Surrogate-model predictions

Crystal; Case; Functional; Remark; Transition level above valence band (-2/-3) [eV]
β-SiC; Ga-on-Si substitution directly beside a single Be atom replacing Si; ML-estimated HSE06; shallow levels aren't counted; 1.89